* a-Ge-S-Te-Sb (30 at.% S, 17 at.% Te and 9 at.% Sb, balance Ge): ML-HSE06 hybrid DFT (remark: a learned potential made the glass) estimated E_gap (excl. tail states) 1.57 eV
* a-Si32.6Mg6.7O38.2N22.5: ML-r2SCAN meta-GGA (remark: a learned potential made the glass) estimated band gap (tail states included) 3.50 eV
* amorphous As51Ga4Si4Se36Te5: ML-HSE06 hybrid DFT (remark: a learned potential made the glass) estimated E_gap (excl. tail states) 1.91 eV
* a-Si32.4Al4.8O43.9N18.8: ML-r2SCAN meta-GGA (remark: a learned potential made the glass) estimated band gap (tail states included) 3.90 eV
* a-Si30.5Y7.6O40.8N21: ML-r2SCAN meta-GGA (remark: a learned potential made the glass) estimated band gap (tail states included) 3.60 eV
* amorphous Sb38Te58Si4: ML-r²SCAN+D3 (remark: a learned potential made the glass) estimated E_gap (excl. tail states) 1.02 eV
* amorphous Mg45Si29Al15Sc11 oxide: ML-HSE06 hybrid DFT (remark: a learned potential made the glass) estimated band gap (tail states included) 5.33 eV
* amorphous silicon lanthanum oxide (Si0.74La0.26O1.87): ML-r2SCAN meta-GGA (remark: a learned potential made the glass) estimated band gap (tail states included) 4.53 eV
* a-Si25.1Ta8.2Mg4.1O38.2N24.4: ML-r2SCAN meta-GGA (remark: a learned potential made the glass) estimated band gap (tail states included) 2.49 eV
* a-Si28.8Sc7.6O52.8N10.8: ML-HSE06 hybrid DFT (remark: a learned potential made the glass) estimated band gap (tail states included) 4.62 eV
* amorphous magnesium gallium yttrium oxide (Mg0.54Ga0.25Y0.21O1.23): ML-HSE06 hybrid DFT (remark: a learned potential made the glass) estimated band gap (tail states included) 4.47 eV
* a-Si24.6Ta8.3Sc3.3O41.5N22.3: ML-r2SCAN meta-GGA (remark: a learned potential made the glass) estimated band gap (tail states included) 2.56 eV
* a-Se-Ga-Sb-Ge (11 at.% Ga, 9 at.% Sb and 7 at.% Ge, balance Se): ML-r²SCAN+D3 (remark: a learned potential made the glass) estimated E_gap (excl. tail states) 1.37 eV
* a-Sr21.8Si16.9Ta2.5O52.9N5.9: ML-HSE06 hybrid DFT (remark: a learned potential made the glass) estimated band gap (tail states included) 4.49 eV
* a-Se-As-Te-Zr (23 at.% As, 23 at.% Te and 21 at.% Zr, balance Se): ML-r²SCAN+D3 (remark: a learned potential made the glass) estimated E_gap (excl. tail states) 1.43 eV
* a-Si23.7La11.3Y1.5O57.1N6.3: ML-HSE06 hybrid DFT (remark: a learned potential made the glass) estimated band gap (tail states included) 4.97 eV
* amorphous Si25Ga16Te43Se16: ML-r²SCAN+D3 (remark: a learned potential made the glass) estimated E_gap (excl. tail states) 1.50 eV
* amorphous Si94Hf6 oxynitride with 29% N: ML-HSE06 hybrid DFT (remark: a learned potential made the glass) estimated band gap (tail states included) 4.26 eV
* amorphous Al57Si24Ti19 oxide: ML-HSE06 hybrid DFT (remark: a learned potential made the glass) estimated band gap (tail states included) 4.47 eV
* a-Te-Se-Ge-Ga (20 at.% Se, 11 at.% Ge and 10 at.% Ga, balance Te): ML-r²SCAN+D3 (remark: a learned potential made the glass) estimated E_gap (excl. tail states) 1.03 eV
* amorphous Se61Ti39 oxynitride with 33% N: ML-HSE06 hybrid DFT (remark: a learned potential made the glass) estimated band gap (tail states included) 2.80 eV
* amorphous tantalum silicon aluminum oxide (Ta0.54Si0.27Al0.19O2.175): ML-HSE06 hybrid DFT (remark: a learned potential made the glass) estimated band gap (tail states included) 4.82 eV
* amorphous Si74Al18La8 oxynitride with 6% N: ML-HSE06 hybrid DFT (remark: a learned potential made the glass) estimated band gap (tail states included) 5.12 eV
* a-Se-Ge-As (41 at.% Ge and 6 at.% As, balance Se): ML-r²SCAN+D3 (remark: a learned potential made the glass) estimated E_gap (excl. tail states) 1.54 eV